Surrogate-model predictions

| Formula | Functional | Remark | W_sep [J/m²] |
|---|---|---|---|
| Dy (101̄0) on hexagonal Si₃N₄ (101̄0) | ML-estimated r²SCAN+rVV10 | this method failed a lab check: work of separation | 3.6 |
| CoSi (100) on Zr₃AlN (001) | ML-estimated r²SCAN+rVV10 | - | 3.5 |
| Cmcm BaZnOS(001) on C2/c ZrMo2O8(20-1) | ML-estimated r²SCAN+rVV10 | - | 0.8 |
| Ca (110) on NiGe (101) | ML-estimated r²SCAN+rVV10 | - | 2.4 |
| CuSe₂ (010) on BaMoO₃ (111) | ML-estimated r²SCAN+rVV10 | - | 2.4 |
| CuInS₂ (110) on Si (100) | ML-estimated r²SCAN+rVV10 | - | 1.7 |
| P21212 Pd7Se4(010) on P-1 HfZrO4(101) [baddeleyite (-101)] | ML-estimated r²SCAN+rVV10 | this method failed a lab check: work of separation | 1.2 |
| CaTi₂O₄ (021) on Mo (110) | ML-estimated r²SCAN+rVV10 | - | 3.7 |
| Rh (111) bonded to Zr-terminated orthorhombic perovskite-structured CaZrO₃ (010) | ML-estimated r²SCAN+rVV10 | this method failed a lab check: a work of adhesion's change between two substrates | 1.7 |
| PtSn (101̄0) on NiB (010) | ML-estimated r²SCAN+rVV10 | - | 1.8 |
| Hf₂Si (211) on RbNdS₂ (0001) | ML-estimated r²SCAN+rVV10 | this method failed a lab check: work of separation | 0.3 |
| P-6m2 NbN(10-12) on R-3m PdCoO2(01-12) | ML-estimated r²SCAN+rVV10 | - | 4.2 |
| FePt (001) on CuBSe₂ (103) | ML-estimated r²SCAN+rVV10 | this method failed a lab check: work of separation | 2.9 |
| HfH₂ (112) on CdAs₂O₆ (101̄2) | ML-estimated r²SCAN+rVV10 | this method failed a lab check: work of separation | 2.8 |
| WSi₂ (101) on In (001) | ML-estimated r²SCAN+rVV10 | - | 1.7 |
| HgCdO₂ (100) on Pb₃O₄ (100) | ML-estimated r²SCAN+rVV10 | - | 0.8 |